Surrogate-model predictions (not first-principles results):

[ML-DFT (r2SCAN)] Zn2BaSi4 in Cmc2_1: cohesive energy (E_coh) = 3.51 eV per atom